Machine-learning estimates, not calculations

When the Li_i defect in the first coordination shell of the Si-on-Ga substitution in zinc-blende GaAs is calculated with surrogate HSE06, the binding energy (attraction positive) for Si_Ga(+1) + Li_i(+1) + 2 e⁻ → Si_Ga–Li_i(0) is -0.13 eV.
We ran ML-predicted HSE06 on Ba substituting for Hf directly beside the Y-on-Hf substitution in HfZrO4 (Pc) (an ordered alloy) and found that its fixed-charge binding energy (q = +2) is 0.32 eV.
When the P_Si-F_i complex in 3C-SiC is calculated with estimated HSE06, the binding energy (Fermi level at the valence band's top) is -0.38 eV.
We ran ML-predicted HSE06 on Sc on In's site next to Ti on In's site in CuAu-I ordered InGaAs2 (P-4m2) (an ordered alloy) and found that its binding energy (positive if they attract) (Fermi level at the conduction band's bottom) is -0.02 eV.
We ran ML-estimated HSE06 on a nearest-neighbor pair of sodium in place of one tin atom and lithium at a tin site in litharge-type SnO and found that its complex binding energy with E_F at the conduction band's bottom is -0.14 eV.
We ran surrogate HSE06 on the Ag-on-Ge substitution adjacent to a single Cr interstitial in zinc-blende SiGe (F-43m) (an ordered alloy) and found that its pair binding energy at total charge +1 is 1.26 eV.
We ran ML-predicted HSE06 on one C atom in place of a host O atom paired with Sr on the Ge sublattice at nearest-neighbour distance in rutile GeO2 and found that its neutral-state association energy is 3.96 eV.
We ran ML-predicted HSE06 on a vacancy of Zn next to interstitial Cr in wurtzite ZnO and found that its binding energy associated with v_Zn(-2) + Cr_i(+2) → v_Zn–Cr_i(0) is 4.34 eV.
We ran estimated HSE06 on the Al_Hf-Lu_Hf complex in baddeleyite-type HfO2 and found that its binding energy (positive if they attract) (Fermi level at mid-gap) is -0.01 eV.
We ran ML-estimated HSE06 on beryllium on the strontium site next to indium on the strontium site in tetragonal SrTiO3 and found that its binding energy (positive if they attract) (Fermi level at the host's own trapped hole's level) is 0.06 eV.
When the 1NN complex of substitutional S on the O site with substitutional P on the Zn site in InGaZnO4 (P2/m) (an ordered alloy) is calculated with ML-estimated HSE06, the binding energy (Fermi level at mid-gap) is 0.13 eV.
When a nearest-neighbor pair of a Cl_i interstitial and carbon on the germanium site in diamond-cubic Ge (Fd-3m) is calculated with estimated HSE06, the binding energy (attraction positive) for C_Ge(0) + Cl_i(0) → C_Ge–Cl_i(0) is 0.55 eV.
When substitutional Lu on the Al site adjacent to I occupying one O site in α-Al2O3 is calculated with ML-HSE06, the energy gain upon I_O(+2) + Lu_Al(0) → I_O–Lu_Al(+2) is 0.67 eV.
When Li at an interstitial site adjacent to Ta on the Zr sublattice in monoclinic ZrO2 is calculated with ML-estimated HSE06, the binding energy (positive if they attract) (Fermi level at mid-gap) is -0.09 eV.
We ran ML-HSE06 on the Al_Mo-Ga_Mo complex in molybdenite (MoS2) (P63/mmc) and found that its Fermi-level-dependent binding energy at the conduction band's bottom is -1.86 eV.
When Sn replacing a Si atom beside Pd substituting for Si in silicon is calculated with ML-estimated HSE06, the complex binding energy with E_F at the conduction band's bottom is 0.13 eV.
We ran surrogate HSE06 on a nearest-neighbor pair of a W atom occupying a Ga site and a Fe atom occupying a Ga site in wurtzite GaN and found that its binding energy, neutral complex from neutral partners is 0.89 eV.
We ran ML-predicted HSE06 on the Ca_Al-Si_Al complex in zinc-blende AlAs (F-43m) and found that its binding energy (positive if they attract) (Ca_Al(0) + Si_Al(+1) → Ca_Al–Si_Al(+1)) is 0.25 eV.
When the Be_Si-C_N complex in beta-Si3N4 is calculated with ML-HSE06, the fixed-charge binding energy for Be_Si(0) + C_N(+1) → Be_Si–C_N(+1) is 2.33 eV.
When substitutional P on the C site next to the Te_C substitutional defect in diamond (C) is calculated with ML-HSE06, the pair binding energy (P_C(0) + Te_C(0) → P_C–Te_C(0)) is 0.78 eV.
We ran ML-estimated HSE06 on Mo on Si's site next to P on Si's site in Si2N2O (Cmc21) and found that its defect-pair binding energy for Mo_Si(-1) + P_Si(+1) → Mo_Si–P_Si(0) is 1.27 eV.
We ran ML-predicted HSE06 on interstitial Mn next to one H atom in an interstitial position in hexagonal La2O3 (P-3m1) and found that its binding energy (positive if they attract) (between neutral defects) is 2.41 eV.
We ran estimated HSE06 on the 1NN complex of Zr substituting for Ti with As on the O sublattice in anatase TiO2 (I41/amd) and found that its binding energy (positive if they attract) (between neutral defects) is -0.08 eV.
We ran ML-HSE06 on Ge occupying one Ca site adjacent to Si occupying one F site in fluorite CaF2 and found that its complex binding energy, Ge_Ca(0) + Si_F(+1) → Ge_Ca–Si_F(+1) is 4.16 eV.
We ran ML-predicted HSE06 on Na on Si's site next to a vacancy of O in α-quartz SiO2 and found that its binding energy of the neutral pair is 5.51 eV.
When a complex of substitutional Sn on the B site and an extra Cl atom between lattice sites at nearest-neighbour separation in zinc-blende BAs is calculated with ML-HSE06, the binding energy (attraction positive) for Sn_B(+1) + Cl_i(+1) → Sn_B–Cl_i(+2) is -0.34 eV.
We ran estimated HSE06 on one Na atom in place of a host Si atom in the first coordination shell of substitutional Na on the Si site in HfSiO4 (I41/amd) and found that its binding energy, neutral complex from neutral partners is 2.46 eV.
We ran surrogate HSE06 on substitutional Sr on the Sn site next to Cd substituting for Sn in rutile SnO2 and found that its equilibrium binding energy at mid-gap is 0.19 eV.
When a pair made of interstitial vanadium and a S atom occupying an O lattice site in C-type Sc2O3 is calculated with estimated DFT-HSE06, the binding energy Eb for S_{O}^0 + vanadium_{i}^- -> (S_{O}-vanadium_{i})^- (positive means attraction) is 0.58 eV.
When the F_P-Sr_In pair in zinc-blende InP (F-43m) is calculated with estimated HSE06, the fixed-charge binding energy for F_P(+1) + Sr_In(-1) → F_P–Sr_In(0) is 1.39 eV.
We ran estimated HSE06 on Cd on W's site next to interstitial N in 2H-WS2 and found that its binding energy (positive if they attract) (Cd_W(-2) + N_i(0) → Cd_W–N_i(-2)) is 0.95 eV.
We ran ML-HSE06 on a nearest-neighbor pair of an extra, interstitial Ni atom and Si substituting for Ga in beta-Ga2O3 (C2/m) and found that its binding energy (positive if they attract) (Si_Ga(+1) + Ni_i(0) → Si_Ga–Ni_i(+1)) is 0.02 eV.